Machine-learning estimates, not calculations

estimated DFT-HSE06 run on quartz (SiO2) in P3_221, nearest-neighbor Se(O)–Na(i) pair finished: binding energy E_b for (Se(O)–Na(i)) (q = -1) from Se(O) (q = 0) + Na(i) (q = -1) (> 0 is attractive) = 1.22 eV
ML-predicted DFT-HSE06 run on 4H-SiC in P63mc, interstitial Mn next to interstitial vanadium (V, which isn't a vacancy) finished: binding energy E_b for (Mn(i)–vanadium(i)) (q = +3) from Mn(i) (q = +1) + vanadium(i) (q = +2) (> 0 is attractive) = 0.13 eV